Neural-network predictions for possibly hypothetical materials

At the ML-r2SCAN with HSE06's shift level, silicon titanium aluminum oxide glass (Si0.74Ti0.15Al0.11O1.945) (remark: a learned potential made the glass; this method failed a lab check) shows a predicted Tauc gap of 4.75 eV.
At the ML-HSE06+SOC level, Al0.125Ga0.875As/Si0.75Ge0.25 on Ge(110) (remark: this method failed a lab check) shows a hole barrier from the first layer into the second of -0.15 eV.